Within ML-DFT (r2SCAN), a neutral Ir vacancy in Y5ScIr6 (Cmmm) (Ir-rich) is found to have an energy of formation of 1.05 eV.

A neutral vanadium vacancy in VP<sub>4</sub>O<sub>12</sub> (P2<sub>1</sub>) (vanadium-rich environment) was studied in ML-DFT (r2SCAN), where its energy of formation equals 13.13 eV.